Estimated by a model fitted to DFT

Crystal, Symmetry, System, Method, Remark, Result
rutile TiO2, -, vacancy of Ti next to interstitial K, ML-HSE06, -, binding energy (positive if they attract) (v_Ti(-2) + K_i(+1) → v_Ti–K_i(-1)) 1.04 eV
2H-MoS2, -, nearest-neighbour configuration of Mg occupying one Mo site and Cl substituting for S, ML-predicted HSE06, -, complex binding energy for total charge -3 1.25 eV
CaF2, Fm-3m, "interstitial Au [-1], fluorite-type", ML-estimated r2SCAN, -, long-range migration barrier 1.12 eV
InP, F-43m, "diffusing Al interstitials [+1], zinc-blende", surrogate r2SCAN, -, hopping barrier for long-range diffusion 1.2 eV
"In0.5Ga0.5As, with In and Ga in alternate (001) planes (the real alloy is mostly random)", -, C_In-La_In complex, ML-estimated HSE06, -, charge-conserving binding energy for C_In(+1) + La_In(0) → C_In–La_In(+1) 0.39 eV
β-SiC, -, Ga in place of one C atom next to P at a Si site, ML-HSE06, -, binding energy (attraction positive) for Ga_C(+1) + P_Si(+1) → Ga_C–P_Si(+2) 0.32 eV
diamond cubic Si, Fd-3m, N on Si's site next to interstitial Mn, ML-estimated HSE06, shallow levels aren't counted, transition level for +1/0 relative to the VBM 0.54 eV
argutite (GeO2), -, single C interstitial immediately neighbouring one Sr atom in place of a host Ge atom, ML-predicted HSE06, -, binding energy in the neutral charge state 5.04 eV
zinc-blende GaAs, -, extra Li atom between lattice sites in the first coordination shell of substitutional F on the As site, surrogate HSE06, shallow levels aren't counted, +3/+1 ionization level above the VBM 0.29 eV
cubic BAs, -, Mo on B's site next to interstitial Cu, ML-estimated HSE06, shallow levels aren't counted, location of ε(0/-1) above the valence band edge 1.82 eV
zinc-blende CdTe, -, As on Te's site next to Ti on Cd's site, estimated HSE06, shallow levels aren't counted, +1/0 level relative to the VBM 1.16 eV
hexagonal La2O3, -, first-neighbour pair formed by As occupying one La site and the Re_La substitutional defect, ML-predicted HSE06, -, energy released by the reaction As_La(+2) + Re_La(+4) → As_La–Re_La(+6) -0.15 eV
diamond, -, In in place of one C atom beside Al substituting for C, estimated HSE06, -, stabilization energy of the pair in Al_C(-1) + In_C(-1) → Al_C–In_C(-2) -2.47 eV
HfSiO4, I41/amd, "Au migration by the interstitial mechanism, zircon-type, charge 0", ML-HSE06, -, migration enthalpy 0.3 eV
orthorhombic Si2N2O, -, substitutional W on the Si sublattice next to a Cl interstitial, ML-estimated HSE06, -, pair binding energy at total charge -1 1.29 eV
zinc-blende ZnTe, -, beryllium atom occupying a zinc site beside a Be_Zn substitution, surrogate HSE06, -, binding energy (attraction positive) for Be_Zn(0) + Be_Zn(0) → Be_Zn–Be_Zn(0) 0.03 eV